Approximate values from a learned model (not simulated directly):

With ML-HSE06 hybrid DFT, we obtain for a substitutional Li impurity at the Hg site in Ga4 Hg1 P4 Se1 [R3m, #160] (remark: further charges may be stable) a (−/0) defect level above the top of the valence band of 0.02 eV.